Calculated results with some random noise added

Compound  System  Theory  Binding energy (positive if they attract) (Fermi level at mid-gap) [eV]
zinc oxide (ZnO)  Ga–vacancy complex (Ga_Zn–V_Zn)  approximate HSE06  1.2